Surrogate-model predictions

Within ML-estimated HSE06, Si on Ga's site next to interstitial Cl in hexagonal GaN is found to have an equilibrium binding energy at mid-gap of -0.36 eV.

A complex of an extra, interstitial Cr atom and a H interstitial in silicon was studied in estimated HSE06, where its pair binding energy at total charge 0 equals 1.61 eV.

Within ML-predicted HSE, Se on Si's site next to vanadium (V, which isn't a vacancy) on Si's site in 3C-SiC (F-43m) is found to have a binding energy Eb (positive means attraction) for Se_{Si}[+2] + vanadium_{Si}[0] ⇌ (Se_{Si}–vanadium_{Si})[+2] of 0.17 eV.

Hf on Al's site next to W on Al's site in alpha-Al2O3 (R-3c) was studied in estimated HSE06, where its binding energy (Fermi level at the conduction band's bottom) equals 1.48 eV.

Cu on Hf's site next to Se on O's site in monoclinic HfO2 was studied in ML-predicted HSE06, where its binding energy associated with Cu_Hf(-1) + Se_O(+4) → Cu_Hf–Se_O(+3) equals 4.3 eV.

The 1NN complex of the Ga_Hf substitutional defect with substitutional B on the Hf site in HfZrO4 (Pc) (an ordered alloy) was studied in ML-HSE06, where its E_B (neutral) equals 1.13 eV.

Within ML-estimated HSE06, a complex of Sc on the Al site and interstitial Li in 2H-AlN is found to have a binding energy associated with Sc_Al(0) + Li_i(+1) → Sc_Al–Li_i(+1) of 0.18 eV.

Ni substituting for Ga paired with a V_Ga vacancy in zinc-blende GaAs was studied in ML-estimated HSE06, where its energy gain upon Ni_Ga(-1) + v_Ga(-3) → Ni_Ga–v_Ga(-4) equals -0.69 eV.

Within ML-HSE06, the Ti-on-Zr substitution directly beside Te at a site normally held by O in monoclinic ZrO2 is found to have an energy gain upon Te_O(0) + Ti_Zr(-2) → Te_O–Ti_Zr(-2) of 0.92 eV.

A complex of an extra, interstitial Cr atom and a H interstitial in beta-Ga2O3 (C2/m) was studied in ML-estimated HSE06, where its binding energy, neutral complex from neutral partners equals 0.41 eV.

Within surrogate HSE06, K substituting for Sc paired with Mg at a Sc site in cubic Sc2O3 (Ia-3) is found to have a fixed-charge binding energy for K_Sc(+1) + Mg_Sc(0) → K_Sc–Mg_Sc(+1) of 1.13 eV.